a-SnMgO2/GaAs interface / ML-r2SCAN with hybrid band edges (remark: a learned potential made the glass; this method failed a lab check) / conduction band offset (SnMgO2 relative to GaAs) -0.11 eV
Ni2Ge on 6H-SiC(0001) / ML-r2SCAN with HSE06 band edges (remark: this method failed a lab check) / Schottky barrier Φn 1.13 eV
In2LaScSe4 (P2/m) / ML-hybrid DFT (HSE06) / ion-clamped dielectric constant 8.8
amorphous tantalum aluminum oxynitride (Ta0.84Al0.16O1.76N0.386) / ML-DFT (r2SCAN) (remark: a learned potential made the glass) / predicted electronic gap counting tail states 2.82 eV
Ir3Mg2O8 (R-3m), (11-23) slab / ML-RPBE / RPBE adsorption energy of H -0.94 eV
Sr0.5Pb0.5TiO3/YScO3 on LSAT(001) / an ML model of a dielectric-dependent hybrid + spin-orbit coupling (remark: this method failed a lab check) / electron barrier from Sr0.5Pb0.5TiO3 into YScO3 3.22 eV
MoSe2(0001) covered by LaGa2(0001) / ML-r2SCAN+rVV10 with HSE06 band edges (remark: this method failed a lab check) / Schottky barrier Φn 0.44 eV
ordered Mg2Sn0.5Si0.5 (R-3m), at 300 K / ML-DFT (r2SCAN) / isotopically pure lattice thermal conductivity 5.9 W/m-K
LaRb2Te4U (P2/m), (10-2) slab / ML-r2SCAN+rVV10 / E_surf 0.42 J m-2
BaSe (P63/mmc) / ML-hybrid DFT (HSE06) / predicted band-gap energy 2.71 eV
ZrNbSi2SbSe (P4/nmm) / ML-DFT (r2SCAN) / predicted band-gap energy 0.00 eV
Cd(0001) in contact with Ti-terminated 211 MAX-type Ti2AlC(0001) / ML-r2SCAN+rVV10 (remark: this method failed a lab check) / work of separation W_sep 2.97 J m-2